Source of all values: a machine-learned model estimating the named method's output, not calculations or measurements. Some random noise has been added.

Modelling a substitutional Pd impurity complexed with interstitial W (Pd_Ge–Wᵢ) in diamond-cubic germanium (Fd-3m, no. 227) with ML-predicted hybrid DFT (HSE06), one finds that the binding energy (positive if they attract) (between neutral defects) is 1.5 eV.
At the ML-predicted hybrid DFT (HSE06) level, the binding energy (positive if they attract) (between neutral defects) for C on Ge's site next to Co on Ge's site in diamond-cubic Ge (Fd-3m) is about 0.00 eV.
With the ML-predicted hybrid DFT (HSE06) functional, the binding energy (positive if they attract) (between neutral defects) for a Pt interstitial defect adjacent to a Cl interstitial defect in alpha-Al2O3 (R-3c, rhombohedral) works out to 5.4 eV.
Based on ML-predicted DFT (r2SCAN), the interfacial segregation energy for the PtSn (relaxed from COD 1539840)/silicon(110) interface with In on a host lattice site (remark: an idealized interface) is estimated at -1.8 eV.
Property: work of adhesion (energy per area to part the interface into relaxed surfaces, leaving the impurity where the energy is lower); system: the niobium(110)/tin dioxide (100) boundary decorated with N at 7.7 atoms per nm² (remark: not checked against measurements); ML-predicted DFT (r2SCAN) value: about 1.6 J/m^2.
We report the ML-predicted r2SCAN+rVV10 work of separation after relaxation for a film of niobium(110) on molybdenum dioxide (010) with Ti at a coverage of 1/3 ML at the interface (remark: this method has passed no lab check, and failed one on pairs that react) as 4.3 J/m^2.
Using ML-predicted r2SCAN+rVV10, we find that the work of separation after relaxation for the CuAu(101)/yttrium oxyfluoride (0001) stack with S at a dose of 1.1e15 cm^-2 between the layers (remark: this method failed a lab check: a work of adhesion's change between two substrates) is 0.2 J/m^2.
Evaluating the binding energy (positive if they attract) (between neutral defects) for F on P's site next to Ti on In's site in zinc-blende InP (F-43m) with ML-predicted hybrid DFT (HSE06) gives 0.6 eV.
Q: What is the ML-predicted DFT (r2SCAN) segregation energy (energy change on moving the dopant from inside the semiconductor to its most stable interface site) for S at an interstitial site placed at the Hf5Ge3-on-SiGe(001) interface (remark: an idealized interface)? A: -3.6 eV.
ML-predicted hybrid DFT (HSE06) complex binding energy for neutral pair from neutral constituents (positive = bound) for As on Si's site next to Hf on Si's site in diamond cubic Si (Fd-3m): about 0.64 eV.
Next is substitutional Te on the Si site at the buried interface of ZrVSi-covered silicon(110) (remark: an idealized interface), where ML-predicted DFT (r2SCAN) puts the minimum segregation energy (interface minus semiconductor interior, at the most favourable site) at -2.40 eV.
As for As on the Si sublattice at the buried interface of tantalum trialuminide (relaxed from COD 4312726)-covered silicon(001) (remark: an idealized interface), the interfacial segregation energy (energy at the preferred interface site, taking the semiconductor interior as zero) with ML-predicted DFT (r2SCAN) comes out at -0.4 eV.
As for the silver(111)/palladium silicide (11-21) junction incorporating 5.6 atoms of B per square nanometre (remark: not checked against measurements), the relaxed separation energy per unit area with ML-predicted DFT (r2SCAN) comes out at 1.5 J/m^2.
